Machine-learning estimates, not calculations

We ran estimated r²SCAN+rVV10 on a calcium zirconate (010)/potassium aurate (010) junction and found that its work of separation is 0.5 J/m².

When the thallium(0001)/silicon nitride (0001) (β-silicon nitride type) interface is calculated with estimated r²SCAN+rVV10 (remark: this method failed its lab check), the work of separation is 0.8 J/m².

When a scandium monosilicide (001)/lithium triborate (100) junction is calculated with estimated r²SCAN+rVV10 (remark: this method failed a lab check: work of separation), the work of separation is 0.9 J/m².

When an AlB2-type yttrium disilicide (10-11)/nickel germanide (101) junction is calculated with estimated r²SCAN+rVV10, the work of separation is 2.3 J/m².

We ran estimated r²SCAN+rVV10 on Fm-3m ThGe(100) on Pnma TiSi(210) and found that its work of separation is 2 J/m².

We ran estimated r²SCAN+rVV10 on a cobalt disilicide (111)/TmIn<sub>3</sub>(111) junction and found that its work of separation is 2.3 J/m².

We ran estimated r²SCAN+rVV10 on a nickel diantimonide (010)/barium metaniobate (010) junction (remark: this method failed a lab check: work of separation) and found that its work of separation is 0.6 J/m².

We ran estimated r²SCAN+rVV10 on a thorium(100)/tantalum dioxide (100) junction and found that its work of separation is 2.1 J/m².

We ran estimated r²SCAN+rVV10 on Fm-3m YP(100) on Pm-3m LaPb3(100) and found that its work of separation is 1 J/m².

When a thorium mononitride (100)/titanium trialuminide (112) junction is calculated with estimated r²SCAN+rVV10, the work of separation is 2.3 J/m².

When a tungsten disilicide (001)/cadmium chloride (0001) junction is calculated with estimated r²SCAN+rVV10 (remark: this method failed a lab check: work of separation), the work of separation is 0.3 J/m².

When a cobalt disilicide (110)/sodium chloride (100) junction is calculated with estimated r²SCAN+rVV10 (remark: this method failed a lab check: work of separation), the work of separation is 0.3 J/m².

When a Nb<sub>5</sub>Ge<sub>3</sub>(110)/Ta<sub>6</sub>S(10-1) junction is calculated with estimated r²SCAN+rVV10, the work of separation is 4 J/m².

When a discandium carbide (01-11)/titanium diantimonide (101) junction is calculated with estimated r²SCAN+rVV10, the work of separation is 1.9 J/m².

When an AuSn(10-11)/niobium monoxide (110) junction is calculated with estimated r²SCAN+rVV10, the work of separation is 2 J/m².

When a tantalum carbide (100)/TbNiSb(100) junction is calculated with estimated r²SCAN+rVV10 (remark: this method failed a lab check: work of separation), the work of separation is 1.9 J/m².

When a LiGa(110)/silicon carbide (110) (F-43m) junction is calculated with estimated r²SCAN+rVV10 (remark: this method failed a lab check: work of separation), the work of separation is 1.9 J/m².

We ran estimated r²SCAN+rVV10 on C2/m Ga4GeO8(20-1) on Pmc21 AlGaN2(010) [wurtzite (10-10)] and found that its work of separation is 1.1 J/m².

We ran estimated r²SCAN+rVV10 on a PrCd(100)/CuBSe<sub>2</sub>(101) junction (remark: this method failed a lab check: work of separation) and found that its work of separation is 2.5 J/m².

When the rhodium(001)/orthorhombic perovskite-structured yttrium orthoaluminate (001) interface is calculated with estimated r²SCAN+rVV10 (remark: this method failed a lab check: a work of adhesion's change between two substrates), the work of separation is 1.8 J/m².

We ran estimated r²SCAN+rVV10 on a magnesium silicon arsenide (001)/cobalt(II,III) oxide (100) junction and found that its work of separation is 3.7 J/m².

When a gallium arsenide (100)/xenon difluoride (101) junction is calculated with estimated r²SCAN+rVV10, the work of separation is 1.1 J/m².

When Ir(111) on B-ended ReB2(0001) (rhenium diboride structure) is calculated with estimated r²SCAN+rVV10 (remark: this method has passed no lab check, and failed one on pairs that react), the work of separation is 3.3 J/m².

We ran estimated r²SCAN+rVV10 on a tin(100)/cesium(110) junction and found that its work of separation is 0.7 J/m².

We ran estimated r²SCAN+rVV10 on a SrTl(100)/titanium hydride (101) junction and found that its work of separation is 1.2 J/m².

We ran estimated r²SCAN+rVV10 on a magnesium germanium phosphide (101)/strontium fluoride (110) junction and found that its work of separation is 0.8 J/m².

We ran estimated r²SCAN+rVV10 on the platinum(001)/ZrO2-ended cubic perovskite-structured barium zirconate (001) interface (remark: this method failed a lab check: a work of adhesion's change between two substrates) and found that its work of separation is 1.6 J/m².

We ran estimated r²SCAN+rVV10 on Y(0001) on TiC(110) (rock salt structure) (remark: this method has passed no lab check, and failed one on pairs that react) and found that its work of separation is 4.3 J/m².

We ran estimated r²SCAN+rVV10 on a hafnium oxide (010) (Pbca)/boron(01-12) junction and found that its work of separation is 3.6 J/m².

When a CuAu<sub>3</sub>(110)/copper indium sulfide (110) junction is calculated with estimated r²SCAN+rVV10 (remark: this method failed a lab check: work of separation), the work of separation is 1.6 J/m².

We ran estimated r²SCAN+rVV10 on Fm-3m Na2Se(111) on F-43m ZnSe(110) and found that its work of separation is 0.3 J/m².

When a Ta<sub>3</sub>AlC<sub>2</sub>(0001)/TiIr<sub>3</sub>(111) junction is calculated with estimated r²SCAN+rVV10, the work of separation is 5.9 J/m².